Values estimated by a neural network for known or invented materials:

Task: estimate the ML-r2SCAN with HSE06 band edges result for ScGa3 in contact with c-BN(110) (remark: this method failed a lab check).
Answer: n-type Schottky barrier height 2.6 eV

Task: estimate the ML-r2SCAN+rVV10 result for B2 thallium chloride (100) on CsCl-type ErMg(110), fit 2 (remark: this method failed a lab check).
Answer: ideal work of separation (W_sep) 1.1 J m-2

Task: estimate the ML-r2SCAN+rVV10 result for the Ni(OK)2 homobilayer (remark: this method failed a lab check).
Answer: work of adhesion (W_ad) 0.32 J m-2

Task: estimate the ML-DFT-r2SCAN result for CoGa7 in C2/m.
Answer: plasma energy ħω_p 5.0 eV

Task: estimate the ML-r2SCAN+rVV10 result for the (10-17) face of Cd4In5Te in #166.
Answer: specific surface energy 0.5 J m-2

Q: What does ML-r2SCANh give for Tl2CaSe2 in #166?
A: The formation energy per atom is -1.2 eV/atom.

Q: What does ML-DFT-r2SCAN give for GdAuAs2 in #62?
A: The estimated band gap is 0.0 eV.

Q: What does ML-r2SCAN+rVV10 give for Sr4Y8As3P in #121?
A: The plasma energy ħω_p is 1.4 eV.

Task: estimate the ML-r2SCAN with HSE06 band edges result for Li_{Zn} in Cu2ZnSnSeS3 in #1 (at the chemical potential limit most favorable to the defect) (remark: further charges may be stable).
Answer: midgap formation energy 0.2 eV

Task: estimate the ML-DFT-HSE06 result for the (100) face of La2WO6 in #61 (from the bulk band edges).
Answer: valence band maximum below the vacuum level 6.9 eV

Q: What does ML-DFT-r2SCAN give for a-Cu51Ta32B17 (remark: a learned potential made the glass)?
A: The density ρ is 11.9 g/cm³.

Q: What does ML-DFT-r2SCAN give for NiCo2Sr3 in #65?
A: The estimated band gap is 0.0 eV.